Output of a DFT surrogate for known or invented materials (not simulated directly):

## CoPt on AlGaN2(0001)
ML-r2SCAN with HSE06 band edges results
remark: this method failed a lab check
electron barrier: 2.33 eV